Machine-learning estimates, not calculations

Compound & Space group & System & Method & Remark & Result \\
\hline
LaAlO3 & R-3c & Zr migration by the interstitial mechanism, rhombohedral, charge +4 & surrogate DFT (r2SCAN) & - & migration barrier 2.82 eV \\
AlN & - & Se incorporated on the N sublattice neighboring Si incorporated on the Al sublattice (Se_N–Si_Al) & estimated hybrid DFT (HSE06) & shallow levels aren't counted & (+/2+) level's depth below the conduction band minimum 1.37 eV \\
2H-MoS2 & - & Hf incorporated on the Mo sublattice neighboring Sc incorporated on the Mo sublattice (Hf_Mo–Sc_Mo) & estimated hybrid DFT (HSE06) & - & E_bind (energy released on pairing) for (Hf_Mo–Sc_Mo)[-] formed from Hf_Mo[0] + Sc_Mo[-] 0.22 eV \\
zinc-blende SiC & - & Ge incorporated on the C sublattice neighboring Zn incorporated on the C sublattice (Ge_C–Zn_C) & estimated hybrid DFT (HSE06) & - & E_bind (energy released on pairing) for E_F at the CBM -0.21 eV \\
α-Al2O3 & - & Hf incorporated on the Al sublattice neighboring Sn incorporated on the Al sublattice (Hf_Al–Sn_Al) & estimated hybrid DFT (HSE06) & - & E_bind (energy released on pairing) for (Hf_Al–Sn_Al)[0] formed from Hf_Al[+] + Sn_Al[-] 1.55 eV \\
ZnS & F-43m & migration of the Ru interstitial, zinc-blende, +1 charge state & ML-predicted DFT (r2SCAN) & - & migration barrier 0.78 eV \\
LiTaO3 & R3c & migration of the Br interstitial, rhombohedral, +1 charge state & ML-estimated hybrid DFT (HSE06) & - & migration barrier 1.21 eV \\
α-quartz SiO2 & - & Y incorporated on the Si sublattice neighboring a Si vacancy (Y_Si–V_Si) & ML-estimated hybrid DFT (HSE06) & - & E_bind (energy released on pairing) for (Y_Si–V_Si)[0] formed from Y_Si[0] + V_Si[0] 3.55 eV \\
rutile GeO2 & - & Ba incorporated on the Ge sublattice neighboring a H interstitial defect (Ba_Ge–H_i) & estimated hybrid DFT (HSE06) & - & E_bind (energy released on pairing) for (Ba_Ge–H_i)[0] formed from Ba_Ge[-] + H_i[+] 1.18 eV \\
HfO2 & Pca21 & vacancy-assisted diffusion of substitutional S on O sites, polar orthorhombic, -2 charge state & estimated hybrid DFT (HSE06) & - & migration barrier 3.29 eV \\
bixbyite In2O3 & - & Mo incorporated on the In sublattice neighboring a vanadium interstitial defect & surrogate hybrid DFT (HSE06) & shallow levels aren't counted & (2+/3+) level relative to the valence band maximum 1.71 eV \\
GaAs & - & Be incorporated on the Ga sublattice neighboring Sr incorporated on the Ga sublattice (Be_Ga–Sr_Ga) & ML-predicted hybrid DFT (HSE06) & shallow levels aren't counted & (-/0) level relative to the valence band maximum 0.26 eV \\
beta-Ga2O3 & C2/m & Ga vacancy neighboring an O interstitial (V_Ga–O_i) & ML-predicted hybrid DFT (HSE06) & shallow levels aren't counted & (-/0) level relative to the valence band maximum 1.78 eV \\
cubic diamond (C) & - & substitutional Cr dopant neighboring a H interstitial defect (Cr_C–H_i) & ML-estimated hybrid DFT (HSE06) & shallow levels aren't counted & (-/0) level's depth below the conduction band minimum 1.09 eV \\
HfZrO4 & Pc & P on Hf's site next to Y on Hf's site, an ordered alloy & ML-estimated hybrid DFT (HSE06) & shallow levels aren't counted & (0/+) level's depth below the conduction band minimum 4.92 eV \\
GaN & - & Hf incorporated on the Ga sublattice neighboring a Ga vacancy (Hf_Ga–V_Ga) & estimated hybrid DFT (HSE06) & - & E_bind (energy released on pairing) for (Hf_Ga–V_Ga)[+] formed from Hf_Ga[+] + V_Ga[0] 0.41 eV \\
GaSb & - & Sc incorporated on the Ga sublattice neighboring a Cl interstitial defect (Sc_Ga–Cl_i) & ML-estimated hybrid DFT (HSE06) & shallow levels aren't counted & (-/+) level relative to the valence band maximum 0.37 eV \\
InGaAs2 & P-4m2 & migration of the Mn interstitial, ordered zinc-blende, +3 charge state & ML-predicted hybrid DFT (HSE06) & - & migration barrier 0.83 eV \\
La2O3 & P-3m1 & vacancy-assisted diffusion of substitutional P on O sites, hexagonal, +1 charge state & surrogate hybrid DFT (HSE06) & - & migration barrier 1.45 eV \\
zinc-blende SiGe & - & Pd incorporated on the Si sublattice neighboring a F interstitial defect (Pd_Si–F_i), long-range-ordered alloy & ML-hybrid DFT (HSE06) & shallow levels aren't counted & (2-/-) level relative to the valence band maximum 0.87 eV \\
BeO & P63mc & Mo migration by the interstitial mechanism, wurtzite, charge 0 & estimated DFT (r2SCAN) & - & migration barrier 1.73 eV \\
2H-WSe2 & - & antisite Se on the W sublattice neighboring Ti incorporated on the W sublattice (Se_W–Ti_W) & ML-predicted hybrid DFT (HSE06) & - & E_bind (energy released on pairing) for E_F at the CBM -0.36 eV \\
MgO & - & Ga incorporated on the Mg sublattice neighboring Y incorporated on the Mg sublattice (Ga_Mg–Y_Mg) & ML-predicted hybrid DFT (HSE06) & - & E_bind (energy released on pairing) for neutral defects 1.75 eV \\
InGaZnO4 & P2/m & Ge incorporated on the Zn sublattice neighboring N incorporated on the O sublattice (Ge_Zn–N_O), long-range-ordered alloy & surrogate hybrid DFT (HSE06) & shallow levels aren't counted & (+/2+) level relative to the valence band maximum 0.74 eV \\